Estimates for ideal, clean interfaces

Crystal, Method, Work of separation [J/m^2]
Fm-3m Ba2MgWO6(111) on Fd-3m Si(110), ML-r2SCAN+rVV10, 0.94